Estimates from a network trained on simulations for materials that may not exist.

ML-r2SCAN+rVV10 run on Bi(0001) deposited on rock salt-type VC(110) finished: vertical distance across the interface = 2.13 angstrom
ML-r2SCAN+rVV10 run on Al(111) deposited on B-terminated CuAl2-type Ta2B(001) finished: vertical distance across the interface = 1.62 angstrom
ML-r2SCAN+rVV10 run on K(110) on WSi2(101) (molybdenum disilicide structure) finished: vertical distance across the interface = 2.35 angstrom
ML-r2SCAN+rVV10 run on Ir(111) deposited on caesium chloride-type RuSi(110) finished: vertical distance across the interface = 2.07 angstrom
ML-r2SCAN+rVV10 run on Ru(0001) deposited on anti-CdI2-type Ta2C(01−12) finished: vertical distance across the interface = 1.94 angstrom
ML-r2SCAN+rVV10 run on Na(110) deposited on rock salt-type KBr(110) finished: vertical distance across the interface = 2.92 angstrom
ML-r2SCAN+rVV10 run on Re(0001) deposited on V-terminated A15-type V3Si(001) finished: vertical distance across the interface = 1.88 angstrom
ML-r2SCAN+rVV10 run on Sn(100) deposited on ThH2-type Pt2Si(101) finished: vertical distance across the interface = 2.14 angstrom
ML-r2SCAN+rVV10 run on Au(111) deposited on MnP-type NiSi(011) finished: vertical distance across the interface = 1.76 angstrom
ML-r2SCAN+rVV10 run on AgMg(110) on NaCl(110) (rock salt structure) finished: vertical distance across the interface = 2.73 angstrom
ML-r2SCAN+rVV10 run on Bi(0001) deposited on C40-type NbSi2(11−21) finished: vertical distance across the interface = 2.28 angstrom
ML-r2SCAN+rVV10 run on V(110) deposited on TiSi2(111) (C54 type) finished: vertical distance across the interface = 1.58 angstrom